Machine-learning estimates, not calculations

Calculations on an extra H atom between lattice sites paired with the Be_i defect at nearest-neighbour distance in alpha-Al2O3 [R-3c] with estimated HSE06 yield a binding energy (Fermi level at the valence band's top) of -0.45 eV.

With surrogate HSE06, we obtain for a vacant hafnium site beside nitrogen on the oxygen site in monoclinic HfO2 [P21/c] (remark: shallow levels aren't counted) a E(+3/+1) − E_VBM of 1.93 eV.